# Learned estimates of DFT results for possibly hypothetical materials (not calculations)

Task: estimate the ML-DFT-r2SCAN result for La2YAlO6 (Pm-3m) (remark: without LO-TO splitting).
Answer: top optical phonon 724 cm⁻¹

Task: estimate the ML-r2SCAN+rVV10 result for CsGdSe2 (R-3m) (remark: without LO-TO splitting).
Answer: top optical phonon 177 cm⁻¹

Task: estimate the ML-DFT-r2SCAN result for Y3SbO3 (C2/m) (remark: without LO-TO splitting).
Answer: top optical phonon 547 cm⁻¹

Task: estimate the ML-DFT-r2SCAN result for PdHf7O16 (Cc) (remark: without LO-TO splitting).
Answer: top optical phonon 776 cm⁻¹

Task: estimate the ML-r2SCAN+rVV10 result for Mg3Ga2Se6 (R3) (remark: without LO-TO splitting).
Answer: top optical phonon 330 cm⁻¹

Task: estimate the ML-DFT-r2SCAN result for BaCd2Sb2 (I41/amd) (remark: without LO-TO splitting).
Answer: top optical phonon 167 cm⁻¹

Q: What does ML-DFT-r2SCAN give for PrBe3P3 (P-1) (remark: without LO-TO splitting)?
A: The top optical phonon is 586 cm⁻¹.

Q: What does ML-r2SCAN+rVV10 give for KCsSb2Se4 (P1) (remark: without LO-TO splitting)?
A: The top optical phonon is 242 cm⁻¹.

Task: estimate the ML-r2SCAN+U result for Rh(BiO)2(PO4)2 (P21/c) (remark: without LO-TO splitting).
Answer: top optical phonon 1079 cm⁻¹

Q: What does ML-r2SCANh give for LaGaNb6O12 (P-31m) (remark: without LO-TO splitting)?
A: The top optical phonon is 724 cm⁻¹.

Task: estimate the ML-r2SCAN+U result for MnVSiO4 (Imma) (remark: without LO-TO splitting).
Answer: top optical phonon 838 cm⁻¹

Task: estimate the ML-DFT-r2SCAN result for SrBP8 (F-43m) (remark: without LO-TO splitting).
Answer: top optical phonon 622 cm⁻¹